ML estimates for materials that may not exist

According to ML-r²SCAN, Ca$_2$NiRh$_3$As$_4$ [P-4m2] has a real relative permittivity (n² − k²) at 633 nm of -5.3.
According to ML-r²SCAN, HfCu5Al7 [Imm2] has a real relative permittivity (n² − k²) at 633 nm of 1.3.
According to ML-r²SCAN, Hf3Nb3Al2 [Pmmm] has a real relative permittivity (n² − k²) at 633 nm of -2.0.
According to ML-r²SCAN, TiCo$_4$Be$_3$ [Im-3m] has a real relative permittivity (n² − k²) at 633 nm of 8.1.
At the ML-r²SCAN level, Ti6Fe5Ni [Cmmm] shows a real relative permittivity (n² − k²) at 633 nm of 5.6.
At the ML-r²SCAN level, Y$_2$Sc$_4$Al$_2$GaSn [P-6m2] shows a real relative permittivity (n² − k²) at 633 nm of -1.4.
According to ML-r²SCAN, Sc$_3$Al$_2$Ga$_4$Pd$_6$ [Fmm2] has a real relative permittivity (n² − k²) at 633 nm of -4.1.
At the ML-r²SCAN level, Ti$_4$Au$_2$GaSi$_5$ [P-6m2] shows a real relative permittivity (n² − k²) at 633 nm of 3.8.
At the ML-r²SCAN level, Mg$_3$Pt$_3$Al$_8$ [C2/m] shows a real relative permittivity (n² − k²) at 633 nm of -7.2.
At the ML-r²SCAN level, LaAuZn2 [Cmcm] shows a real relative permittivity (n² − k²) at 633 nm of -3.6.
According to ML-r²SCAN, VFe5Co3Mo2Ru [R3m] has a real relative permittivity (n² − k²) at 633 nm of 1.0.
According to ML-r²SCAN, Mn21Ga3NiSb6As4 [P-4m2] has a real relative permittivity (n² − k²) at 633 nm of 2.3.
According to ML-r²SCAN, V$_2$PdPt$_9$ [P2] has a real relative permittivity (n² − k²) at 633 nm of -13.4.
At the ML-r²SCAN level, HfNdMn2 [Fm-3m] shows a real relative permittivity (n² − k²) at 633 nm of -1.0.
According to ML-r²SCAN, La$_5$Mg$_4$In [P4/mmm] has a real relative permittivity (n² − k²) at 633 nm of -5.9.
At the ML-r²SCAN level, Ni$_2$RhCu [P4/mmm] shows a real relative permittivity (n² − k²) at 633 nm of -17.2.
At the ML-r²SCAN level, Lu$_5$Co$_6$Ni$_5$ [Imm2] shows a real relative permittivity (n² − k²) at 633 nm of -4.2.
According to ML-r²SCAN, Pt12AgGa3 [P4/mmm] has a real relative permittivity (n² − k²) at 633 nm of -1.8.
At the ML-r²SCAN level, Sr$_2$Pd$_3$AgSn$_4$ [P-4m2] shows a real relative permittivity (n² − k²) at 633 nm of -11.0.
At the ML-r²SCAN+rVV10 level, AgHg$_7$As$_{16}$ [P1] shows a real relative permittivity (n² − k²) at 633 nm of 12.1.
According to ML-r²SCAN, Ce$_2$UTaN$_6$ [P2$_1$/c] has a real relative permittivity (n² − k²) at 633 nm of 10.3.
According to ML-r²SCAN, AcIr$_2$Ga$_4$ [Pnma] has a real relative permittivity (n² − k²) at 633 nm of -1.2.
At the ML-r²SCAN level, NaZrSe2 [I41/amd] shows a real relative permittivity (n² − k²) at 633 nm of 3.3.
At the ML-r²SCAN level, Sc$_2$Ga$_5$Cu$_2$Ag$_8$Au$_2$ [P3m1] shows a real relative permittivity (n² − k²) at 633 nm of -11.7.